{"compound": "intermetallic MnPdIn", "space_group": "P-62m, hexagonal", "system": "Mn_Pd–Pd_Mn double antisite, charge: 0", "method": "ML-DFT (r2SCAN)", "energy to exchange two nearby atoms [eV]": 0.41}
{"compound": "FeBe4B", "space_group": "R3m", "method": "ML-DFT (r2SCAN)", "estimated band gap [eV]": 0.00}
{"compound": "Fe3Pr4O8", "space_group": "P1", "method": "ML-r2SCAN+U", "shear modulus [GPa]": 57}
{"compound": "amorphous Al50Ta19Si16La15 oxide", "method": "ML-hybrid DFT (HSE06)", "remark": "a learned potential made the glass", "estimated gap with tail states [eV]": 5.29}
{"compound": "amorphous Y5Te45Se50", "method": "ML-r2SCAN+rVV10", "remark": "a learned potential made the glass", "density [g/cm³]": 5.12}
{"compound": "CsInB2N2", "space_group": "R-3m, rhombohedral", "method": "ML-r2SCAN+rVV10", "bulk modulus [GPa]": 43.0}
{"compound": "a-SiO2/a-HfO2 interface with Dy–Tc oxide interlayer (cation ratio 75:25)", "method": "ML-DFT (r2SCAN)", "remark": "a learned potential made the glass; this method failed a lab check; the HfO2 is largely crystalline", "threshold shift [V]": -0.334}
{"compound": "AgGa2AsSe2", "space_group": "I-4m2, tetragonal", "system": "As on the Se site (AsSe)", "method": "ML-DD-RSH-CAM", "remark": "further charges may be stable", "transition level above valence band (0/-1) [eV]": 0.93}
{"compound": "PdSi on ZnSe(001)", "method": "ML-DFT (r2SCAN)", "interface energy [J/m²]": 0.91}
{"compound": "NiSi3/SiO2 interface", "method": "ML-DFT (r2SCAN)", "remark": "a learned potential made the glass; this method failed a lab check", "effective work function [eV]": 4.25}
{"compound": "non-crystalline Sb–Te–Se (34 at.% Sb, 32 at.% Te and 34 at.% Se)", "method": "ML-r2SCAN+rVV10", "remark": "a learned potential made the glass", "density [g/cm³]": 5.54}
{"compound": "zirconium iridium antimonide (ZrIrSb6)", "space_group": "C2/m, monoclinic", "system": "Sb_{i} migration, path: the easiest", "method": "ML-r2SCAN+rVV10 on a learned potential's paths", "migration barrier [eV]": 0.70}